| Crystal | Symmetry | Functional | Abbe number Vd |
|---|---|---|---|
| Tl2GaNpCl6 | Fm-3m | ML-r2SCAN+rVV10 shifted to the HSE06 gap | 22.2 |
| Bi₅O₇(BrO₃) | #14 | ML-r2SCAN shifted to the HSE06 gap | 17.1 |
| Cs₂La₂O(BO₃)₂ | #14 | ML-r2SCAN shifted to the HSE06 gap | 48.0 |
| Pb3LaTiTa3O14 | P1 | ML-r2SCAN with independent particles and HSE06's gap | 22.4 |
| KNb₄N₇ | #111 | ML-r2SCAN shifted to the HSE06 gap | 8.6 |
| Cs₂Hg₄TePb₂Cl₁₀ | #4 | ML-r2SCAN+rVV10 shifted to the HSE06 gap | 13.8 |
| In3Ga2BO9 | P-1 | ML-r2SCAN shifted to the HSE06 gap | 34.3 |
| YAlI₆ | #60 | ML-r2SCAN+rVV10 shifted to the HSE06 gap | 17.0 |
| SrTmCoO₄ | #107 | ML-r2SCAN+U shifted to the HSE06 gap | 17.1 |
| beryllium ferrite | #62 | ML-r2SCAN+U shifted to the HSE06 gap | 13.2 |
| NdHoSiO₄Te | #57 | ML-r2SCAN shifted to the HSE06 gap | 12.5 |
| LaScO2Te | Cmcm | ML-r2SCAN shifted to the HSE06 gap | 9.7 |
| Ba4Ta2O9 | P21/c | ML-r2SCAN shifted to the HSE06 gap | 37.6 |
| GaBr3 | P21/c | ML-r2SCAN shifted to the HSE06 gap + spin-orbit coupling | 24.3 |
| Ge₆H₈KN₅O₂ | #15 | ML-r2SCAN+rVV10 shifted to the HSE06 gap | 23.9 |
| Rb₃Li(SeO₃)₂ | #164 | ML-r2SCAN shifted to the HSE06 gap | 40.9 |